{"formula": "SrOsO3", "sg": "C2/m", "xc": "ML-r2SCAN+U", "electron effective mass [m0]": 3}
{"formula": "MgB50C2", "sg": "P222", "xc": "ML-DFT (r2SCAN)", "electron effective mass [m0]": 0.8}
{"formula": "Ba6YSc2Mo2WO18", "sg": "P42/mnm", "xc": "ML-r2SCAN+U", "electron effective mass [m0]": 1.2}
{"formula": "Cs2RbInBi2", "sg": "Ibam", "xc": "ML-r2SCAN+rVV10", "electron effective mass [m0]": 0.13}
{"formula": "Zn4Cd4Se4S3O", "sg": "Pca21", "xc": "ML-DFT (r2SCAN)", "electron effective mass [m0]": 0.15}
{"formula": "RaAg2Ge3O9·H2O", "sg": "Cmcm", "xc": "ML-DFT (r2SCAN)", "electron effective mass [m0]": 0.4}
{"formula": "RbFeTiO4", "sg": "P4/nmm", "xc": "ML-DFT (r2SCAN)", "electron effective mass [m0]": 11}
{"formula": "Cs4Y3BiS8", "sg": "R-3m", "xc": "ML-r2SCAN+rVV10", "electron effective mass [m0]": 0.6}
{"formula": "Ge5Te4Se", "sg": "I4/mmm", "xc": "ML-HSE06 with spin-orbit coupling where it matters, over all directions", "electron effective mass [m0]": 0.15}
{"formula": "GaAlCl4", "sg": "Pnna", "xc": "ML-r2SCAN+rVV10", "electron effective mass [m0]": 1.3}
{"formula": "Cs5CuO2S", "sg": "P1", "xc": "ML-r2SCAN+rVV10", "electron effective mass [m0]": 0.8}
{"formula": "Mn3Tl9Au3IBr17", "sg": "Cmmm", "xc": "ML-r2SCAN+rVV10", "electron effective mass [m0]": 1.0}
{"formula": "Sn5S2Br6", "sg": "C2/m", "xc": "ML-r2SCAN+rVV10", "electron effective mass [m0]": 0.5}
{"formula": "C16H18CdN12O2S2", "sg": "P-1", "xc": "ML-r2SCAN+rVV10", "electron effective mass [m0]": 8}
{"formula": "Rb6Mn2CdMo4Cl24", "sg": "Pm", "xc": "ML-r2SCAN+U+rVV10", "electron effective mass [m0]": 6}
{"formula": "Zn2SiO4", "sg": "Pnma", "xc": "ML-r2SCAN+rVV10", "electron effective mass [m0]": 0.4}
{"formula": "Cd2TeSe", "sg": "P-4m2", "xc": "ML-r2SCAN+rVV10", "electron effective mass [m0]": 0.10}
{"formula": "Sr2TiSiO6", "sg": "P212121", "xc": "ML-DFT (r2SCAN)", "electron effective mass [m0]": 4}
{"formula": "Cd2SnSiSb4", "sg": "I-4", "xc": "ML-DFT (r2SCAN)", "electron effective mass [m0]": 0.05}
{"formula": "Na5AgAs2", "sg": "P63/mmc", "xc": "ML-r2SCAN+rVV10", "electron effective mass [m0]": 0.19}
{"formula": "Sr4Mn3O10", "sg": "I4/mmm", "xc": "ML-r2SCAN+U", "electron effective mass [m0]": 0.4}
{"formula": "LiYSnO4", "sg": "Imma", "xc": "ML-DFT (r2SCAN)", "electron effective mass [m0]": 0.5}
{"formula": "K3BiSc2Se6", "sg": "C2/m", "xc": "ML-r2SCAN+rVV10", "electron effective mass [m0]": 1.6}
{"formula": "SrMoSbO6", "sg": "P-31c", "xc": "ML-DFT (r2SCAN)", "electron effective mass [m0]": 6}